Calculated results with some random noise added

HfZrO4 (Pc), W migration by the interstitial mechanism, ordered ferroelectric, charge +6 / approximate r²SCAN (remark: r2SCAN's barrier changed by -1.08 eV from the smaller supercell to the larger, so it may not be converged in the cell's size; In r2SCAN a form with the displaced host atom further from the guest, or the host further rearranged, lies up to 0.8 eV below the lowest compact form; The r2SCAN search in 96 sites also met a path whose top is at only about 2.0 eV) / migration barrier height along [0 0 1] 2.48 eV
monoclinic HfO2 (P21/c, No. 14), F_O defect / approximate HSE / (0/−1) defect level below the bottom of the conduction band 0.16 eV
alpha-Al2O3 (R-3c, No. 167), F_O-Mg_Al complex / approximate HSE / E_bind for F_O^{-1} + Mg_Al^{-1} ⇌ (F_O–Mg_Al)^{-2} (energy released on pairing) 0.18 eV
4H-SiC, O_C-O_C complex / approximate HSE / E_bind for O_C^{+1} + O_C^{+1} ⇌ (O_C–O_C)^{+2} (energy released on pairing) 1.4 eV
rutile SnO2 (P42/mnm), Al on Sn's site next to Al on Sn's site / approximate HSE / E_bind for Fermi energy at the conduction band edge (energy released on pairing) -0.84 eV
InGaZnO4 (P2/m, No. 10), Sn_In-F_i complex, ordered alloy / approximate HSE (remark: Sn_In–F_i(+1) is lower with its parts further apart; the host may rearrange around Sn_In–F_i(+1); Sn_In–F_i can rearrange into a lower defect; F_i can rearrange into a lower defect) / E_bind for Sn_In^{+1} + F_i^{0} ⇌ (Sn_In–F_i)^{+1} (energy released on pairing) -0.33 eV
Si-I, C_Si-Cl_i complex / approximate HSE (remark: the host may rearrange around C_Si–Cl_i(0)) / (+1/0) defect level below the bottom of the conduction band 0.64 eV
zircon-type ZrSiO4 (I41/amd, No. 141), migration of the arsenic interstitial, 3+ charge state / approximate HSE / migration barrier height along [0 0 1] 1.65 eV
h-BN (P63/mmc, No. 194), Al_B-B_N complex / approximate HSE / (0/−1) defect level above the top of the valence band 3.16 eV
wurtzite BeO (P63mc, No. 186), vacancy-mediated titanium diffusion on the beryllium sublattice, neutral charge state / approximate HSE / 2D migration barrier in the (0 0 1) plane 2.32 eV
cubic GaAs, Mg_Ga-V_As complex / approximate HSE (remark: v_As can rearrange into a lower defect) / E_bind for Mg_Ga^{-1} + V_As^{-1} ⇌ (Mg_Ga–V_As)^{-2} (energy released on pairing) 0.07 eV
monoclinic ZrO2 (P21/c, No. 14), Ga_Zr-Ta_Zr complex / approximate HSE / E_bind for Fermi energy at mid-gap (energy released on pairing) 0.35 eV
AlN (P63mc), K migration by the interstitial mechanism, wurtzite, charge +1 / approximate r²SCAN (remark: r2SCAN's barrier changed by +0.34 eV from the smaller supercell to the larger, so it may not be converged in the cell's size) / 2D migration barrier in the (0 0 1) plane 1.45 eV
bixbyite Y2O3 (Ia-3, No. 206), migration of the silver interstitial, 1+ charge state / approximate r²SCAN / 3D migration energy barrier Em 0.39 eV
CaF2 (Fm-3m), vanadium migration by the interstitial mechanism, fluorite-type, charge +2, unpaired electrons: 3 / approximate r²SCAN (remark: r2SCAN's barrier changed by -0.35 eV from the smaller supercell to the larger, so it may not be converged in the cell's size) / 3D migration energy barrier Em 2.4 eV
rock salt TiN (Fm-3m, No. 225), vacancy-mediated vanadium diffusion on the titanium sublattice / approximate r²SCAN / 3D migration energy barrier Em 3.83 eV
cuprite Cu2O (Pn-3m, No. 224), migration of the nickel interstitial, neutral charge state / approximate r²SCAN (remark: At the highest saddle the closed shell isn't the lowest electronic state) / 3D migration energy barrier Em 0.69 eV
bcc W (Im-3m, No. 229), migration of the helium interstitial / approximate r²SCAN / 3D migration energy barrier Em 0.07 eV
alpha-quartz GeO2, V_Ge-V_O complex / approximate HSE (remark: the host may rearrange around v_Ge–v_O(0); v_Ge–v_O(0) may not be converged; v_Ge–v_O can rearrange into a lower defect) / (+1/0) defect level above the top of the valence band 1.75 eV
wurtzite GaN, C_N-In_Ga complex / approximate HSE / (0/−1) defect level above the top of the valence band 0.67 eV
α-quartz SiO2 (P3221, No. 154), migration of the gallium interstitial, 1+ charge state / approximate r²SCAN / migration barrier height along [0 0 1] 0.61 eV
SnO (P4/nmm), Mg migration by the interstitial mechanism, tetragonal, charge +2 / approximate HSE (remark: r2SCAN's barrier changed by +0.50 eV from the smaller supercell to the larger, so it may not be converged in the cell's size) / 3D migration energy barrier Em 1.08 eV
La2O3 (P-3m1), Zn migration by the interstitial mechanism, hexagonal, charge 0 / approximate r²SCAN / 2D migration barrier in the (0 0 1) plane 0.62 eV
β-Ga2O3, Fe_Ga-H_i complex / approximate HSE / (+2/+1) defect level above the top of the valence band 0.17 eV
bixbyite In2O3 (Ia-3, No. 206), F_O-Mo_In complex / approximate HSE / E_bind for F_O^{+1} + Mo_In^{+2} ⇌ (F_O–Mo_In)^{+3} (energy released on pairing) -0.61 eV
rutile TiO2 (P42/mnm, No. 136), Al_Ti-F_O complex / approximate HSE (remark: sensitive to the host's soft mode) / E_bind for Fermi level at the host's own trapped electron's level (energy released on pairing) 0.08 eV
zinc blende SiGe (F-43m, No. 216), As_Si-P_Ge complex, ordered alloy / approximate HSE (remark: As_Si–P_Ge can rearrange into a lower defect) / (+1/0) defect level above the top of the valence band 0.66 eV